# Machine-learning estimates

## CuNbO3 (space group C2/m), N on O's site
ML-r2SCAN with HSE06 band edges results
remark: further charges may be stable
(0/-) level relative to the valence band maximum: 0.58 eV

## MgZn<sub>2</sub>Se<sub>3</sub> (space group Cc, #9), N<sub>Se</sub> center
ML-r2SCAN with HSE06 band edges results
remark: further charges may be stable
(0/-) level relative to the valence band maximum: 0.26 eV

## BaSi2O5 (space group C2/c), K on Ba's site
ML-HSE06 results
remark: further charges may be stable
(0/-) level relative to the valence band maximum: 0.82 eV

## SnTe (space group Pnma), N on Te's site
ML-r2SCAN+rVV10 with HSE06 band edges results
remark: further charges may be stable
(0/-) level relative to the valence band maximum: 0.00 eV

## CsTbZnSe3 (space group Cmcm), N on Se's site
ML-HSE06 results
remark: further charges may be stable; 4f levels left out
(0/-) level relative to the valence band maximum: 0.43 eV

## Hf<sub>3</sub>SnO<sub>8</sub> (space group P2, #3), Fe<sub>Hf</sub> center
ML-HSE06 results
remark: further charges may be stable
(0/-) level relative to the valence band maximum: 1.04 eV

## KNaTe (space group Pnma, #62), Pt<sub>Te</sub> center
ML-r2SCAN+rVV10 with HSE06 band edges results
remark: further charges may be stable
(0/-) level relative to the valence band maximum: 1.92 eV

## Si<sub>3</sub>P<sub>4</sub> (space group P-43m, #215), Al<sub>Si</sub> center
ML-DD-RSH-CAM results
remark: further charges may be stable
(0/-) level relative to the valence band maximum: 0.10 eV